Properties predicted by machine learning for materials that may not exist (not first-principles results):

Within ML-DFT-r2SCAN, La solute in Ru at 600 K is found to have a free energy of grain boundary segregation of -1.61 eV. Within ML-DFT-r2SCAN, VN on AlSb(001) is found to have an interfacial energy σ of 0.49 J/m2. amorphous strontium boron magnesium oxide (B/(Sr+B+Mg) = 0.32, Mg/(Sr+B+Mg) = 0.21) was studied in ML-r2SCAN+rVV10 (remark: a learned potential made the glass), where its ρ equals 3.73 g cm⁻³. Within ML-DFT-HSE06, ScAsO₃ [Cmmm] is found to have an estimated energy band gap of 3.23 eV.